Estimates, from a fitted model

# ML-estimated elastic constant C13 [GPa]; ML-estimated atomic volume [Å³]; ML-estimated thermal conductivity [W/(m K)]; ML-estimated enthalpy of formation ΔH_f [eV/atom]
GaBe12: 23.1 8.74 78 -0.02
rubidium arsenate: 23.3 19.77 1.26 -2.0
Eu5Sn4AsO18: 105 12.85 3.81 -2.7
CoClF: 19.7 16.34 3.44 -1.7
YbRu2Al2: 90 16.90 14.9 -0.56
Al0.46Sc0.54N: 118 10.66 12.5 -1.9
Mg0.75Li0.25Zn2: 29.0 16.15 54 -0.14
CaCd2: 28.0 25.7 34.2 -0.32